film of rhodium(111) on corundum-structured indium oxide (011̄2) by ML-r2SCAN+rVV10 with HSE06 band edges => electron barrier 0.12 eV